Neural-network predictions:

When LaV<sub>3</sub>O<sub>9</sub> (space group P6<sub>3</sub>/m) is calculated with ML-r2SCAN+U, the average electron effective mass is 6 m_0.
We ran ML-r2SCAN+rVV10 on C<sub>6</sub>H<sub>10</sub>CuN<sub>2</sub>O<sub>6</sub>Se (space group P-1) and found that its average electron effective mass is 25 m_0.
When Si<sub>2</sub>N<sub>3</sub>Br (space group Cm) is calculated with ML-HSE06 with spin-orbit coupling where it matters, over all directions, the average electron effective mass is 0.7 m_0.
When RbTiSeS<sub>2</sub> (space group P-1) is calculated with ML-r2SCAN+rVV10, the average electron effective mass is 1.8 m_0.
When Sc<sub>3</sub>GaS<sub>6</sub> (space group Cmc2<sub>1</sub>) is calculated with ML-r²SCAN, the average electron effective mass is 1.2 m_0.
When Hg<sub>3</sub>SeS<sub>4</sub> (space group Cm) is calculated with ML-HSE06 + SOC, the average electron effective mass is 0.21 m_0.
When double perovskite Gd<sub>2</sub>MgTiO<sub>6</sub> is calculated with ML-r²SCAN, the average electron effective mass is 5 m_0.
When CsCuCeS<sub>3</sub> (space group Cmcm) is calculated with ML-r2SCAN+rVV10, the average electron effective mass is 35 m_0.